Estimates for ideal, clean interfaces

estimated r2SCAN+rVV10 run on P21/c Pt5Se4(001) on Pm-3m HoMg(110) finished: interface separation energy = 2.97 J m⁻²
estimated r2SCAN+rVV10 run on bct In(110)/tetragonal Hf3Si2(100) interface finished: interface separation energy = 2.4 J m⁻²
estimated r2SCAN+rVV10 run on orthorhombic Ta5B6(010)/orthorhombic ZnSiN2(010) interface (remark: this method failed a lab check: work of separation) finished: interface separation energy = 2.67 J m⁻²
estimated r2SCAN+rVV10 run on B2 NdCd(100)/rhombohedral B6As(10-11) interface (remark: this method failed a lab check: work of separation) finished: interface separation energy = 3.31 J m⁻²